Neural-network predictions for real and hypothetical materials (not first-principles results)

Within ML-DFT (r2SCAN), Sr2Ti7O16 (R-3) is found to have a hole DOS mass mdh of 5.1 m_e.
Within ML-r2SCAN+U, Ca3UO6 (R3) is found to have a hole DOS mass mdh of 10.1 m_e.
Within ML-r2SCAN+rVV10, Rb4PbSiS6 (Cm) is found to have a hole DOS mass mdh of 6.7 m_e.
AgGaSn2Cl6 (R3) was studied in ML-r2SCAN+rVV10, where its hole DOS mass mdh equals 4.9 m_e.
Within ML-r2SCAN+U, NiTi3Sb2(PtO4)6 (R3) is found to have a hole DOS mass mdh of 8.4 m_e.
Within ML-r2SCAN+rVV10, Cu3TaTe3O (R3m) is found to have a hole DOS mass mdh of 0.76 m_e.
Within ML-r2SCAN+rVV10, Cs3Na4KCl8 (R-3m) is found to have a hole DOS mass mdh of 6.5 m_e.
Within ML-DFT (r2SCAN), K5U2O4F9 (C2/c) is found to have a hole DOS mass mdh of 18.2 m_e.
Within ML-DFT (r2SCAN), La11Sc5O24 (C2) is found to have a hole DOS mass mdh of 5.8 m_e.
Within ML-r2SCAN+rVV10, CaHfAg2Sn2Te7 (P-1) is found to have a hole DOS mass mdh of 0.83 m_e.
Ca6PSb2Br3 (Imm2) was studied in ML-r2SCAN+rVV10, where its hole DOS mass mdh equals 1.09 m_e.
Within ML-DFT (r2SCAN), Mg7O2(AsO6)(AsO4) (Imma) is found to have a hole DOS mass mdh of 9.3 m_e.
Within ML-DFT (r2SCAN), La4Si3O8S4 (C2) is found to have a hole DOS mass mdh of 4.4 m_e.
NaHoTe2 (R-3m) was studied in ML-r2SCAN+rVV10, where its hole DOS mass mdh equals 1.03 m_e.
Within ML-DFT (r2SCAN), TlNb3O6(SeO3)2 (Pbcm) is found to have a hole DOS mass mdh of 6.2 m_e.
Within ML-r2SCAN+rVV10, TiAs2O6Cl2 (P-3) is found to have a hole DOS mass mdh of 9.6 m_e.
P6H4Cl2N4 (P21/c) was studied in ML-r2SCAN+rVV10, where its hole DOS mass mdh equals 3.63 m_e.
Within ML-r2SCAN+rVV10, Mg(C2NF3)2(AsF6)2 (P21) is found to have a hole DOS mass mdh of 20.2 m_e.
AgCoF3 (P-1) was studied in ML-r2SCAN+U, where its hole DOS mass mdh equals 9.9 m_e.
Within ML-r2SCAN+U, Mg3Mn4ZnRh8O24 (C2/c) is found to have a hole DOS mass mdh of 6.1 m_e.
Na5Sc3Sn3Se10 (I-4m2) was studied in ML-r2SCAN+rVV10, where its hole DOS mass mdh equals 0.82 m_e.
potassium bismuthide (Fm-3m) was studied in ML-r2SCAN+rVV10, where its hole DOS mass mdh equals 10.5 m_e.
Within ML-r2SCAN+rVV10, C10H21NO7Zn (P-1) is found to have a hole DOS mass mdh of 11.0 m_e.
Within ML-r2SCAN+rVV10, Sr12H12F12 (P-1) is found to have a hole DOS mass mdh of 4.6 m_e.